Machine-learning estimates, not calculations

According to surrogate r2SCAN+rVV10, a cubic KMgF3(100)/tetragonal Cu2HgGeS4(001) junction has a work of separation of 0.43 J/m².
According to surrogate r2SCAN+rVV10, a tetragonal TiAl(110)/rhombohedral KYS2(0001) junction (remark: this method failed a lab check: work of separation) has a work of separation of 0.27 J/m².
At the surrogate r2SCAN+rVV10 level, P6/mmm MgB2(10-11) on Fm-3m CrN(100) (remark: this method failed a lab check: work of separation) shows a work of separation of 1.88 J/m².
According to surrogate r2SCAN+rVV10, Fm-3m ThN(111) on Cmce KO(110) (remark: this method failed a lab check: work of separation) has a work of separation of 2.59 J/m².
At the surrogate r2SCAN+rVV10 level, a cubic YRh2(110)/cubic Ag(100) junction shows a work of separation of 2.47 J/m².
According to surrogate r2SCAN+rVV10, a Sc(0001)/SrO-terminated SrTiO3(001) (cubic perovskite type) stack (remark: this method failed a lab check: a work of adhesion's change between two substrates) has a work of separation of 1.67 J/m².
According to surrogate r2SCAN+rVV10, a La(001)/Ta2B(101) (CuAl2 type) stack (remark: this method has passed no lab check, and failed one on pairs that react) has a work of separation of 3.13 J/m².
At the surrogate r2SCAN+rVV10 level, a tetragonal TiSb2(101)/tetragonal AlInP2(100) [zincblende (110)] junction (remark: this method failed a lab check: work of separation) shows a work of separation of 1.07 J/m².
At the surrogate r2SCAN+rVV10 level, a triclinic HfZrO4(101) [baddeleyite (-101)]/trigonal BaMg2P2(10-11) junction shows a work of separation of 1.28 J/m².
At the surrogate r2SCAN+rVV10 level, a tetragonal CuAl2(211)/cubic K2Te(110) junction (remark: this method failed a lab check: work of separation) shows a work of separation of 0.65 J/m².
According to surrogate r2SCAN+rVV10, a hexagonal Zr(10-10)/orthorhombic Cu2HgSiSe4(110) junction (remark: this method failed a lab check: work of separation) has a work of separation of 2.65 J/m².
At the surrogate r2SCAN+rVV10 level, a tetragonal LaCuOS(001)/orthorhombic Te2SO7(010) junction shows a work of separation of 0.26 J/m².